Estimates, from a fitted model

For each compound: ML-estimated band-gap energy [eV]; ML-estimated shear modulus [GPa]; ML-estimated formation enthalpy [eV per atom]
CaMnO2 | 3.7, 67, -2.7
Sn0.99Cu0.01O2 | 3.8, 100, -2.0
Ge0.08TePb0.92 | 0.30, 23, -0.34
KEuH3 | 2.0, 16, -0.53
CuZn1.98Cd0.02InS4 (I-42m) | 2.0, 30, -0.8
Cu0.5GePb0.95In0.8S4 | 1.8, 21, -0.55
LaV2GdO8 | 3.5, 41, -3.2
K2CdTe2 | 2.6, 7.9, -1.0